| Compound | Space group | Case | Functional | Antisite pair formation energy (nearby sites) [eV] |
|---|---|---|---|---|
| BaY2S4 | Pnma | interchange of one Ba atom and one Y atom, charge: 0 | ML-r2SCAN+rVV10 | 2.21 |
| Hf6ZrZn3Co6 | P1 | interchange of one Co atom and one Zn atom, charge: 0 | ML-r²SCAN | 0.39 |
| TlHgSe | P21/c | interchange of one Se atom and one Tl atom, charge: 0 | ML-r²SCAN | 2.02 |
| CaYInTe3 | P3m1 | interchange of one Ca atom and one Y atom, charge: 0 | ML-r2SCAN+rVV10 | 0.11 |
| zirconium sulfocarbide | P63/mmc | interchange of one C atom and one S atom, charge: 0 | ML-r²SCAN | 3.59 |
| MgPd2PtO6 | Cmmm | interchange of one Mg atom and one Pd atom, charge: 0 | ML-r²SCAN | 1.11 |
| Al3InGa4P2N6 | R3m | interchange of one In atom and one Ga atom, charge: 0 | ML-r²SCAN | -0.38 |
| PbGe7O16 | Immm | interchange of one Ge atom and one Pb atom, charge: 0 | ML-r2SCAN+U | -0.19 |
| RuFe3B4 | Pm | Fe and Ru on each other's sites, charge: 0 | ML-r²SCAN | -0.10 |
| SrAu3Bi4 | Pnma | interchange of one Bi atom and one Au atom, charge: 0 | ML-r2SCAN+rVV10 | 1.08 |
| ZnPt2 | P63/mmc | interchange of one Zn atom and one Pt atom, charge: 0 | ML-r2SCAN+rVV10 | 0.81 |
| LaNiSn | Pnma | interchange of one Ni atom and one Sn atom, charge: 0 | ML-r²SCAN | 1.70 |
| W2RhC | P63/mmc | interchange of one Rh atom and one W atom, charge: 0 | ML-r²SCAN | 1.75 |
| TiHfC2 | P63/mmc | Hf and Ti on each other's sites, charge: 0 | ML-r²SCAN | 0.05 |
| ZrTeS2 | P21/m | Te and Zr on each other's sites, charge: 0 | ML-r2SCAN+rVV10 | 3.54 |
| Ti4CSb3 | P2/c | interchange of one C atom and one Sb atom, charge: 0 | ML-r²SCAN | 3.70 |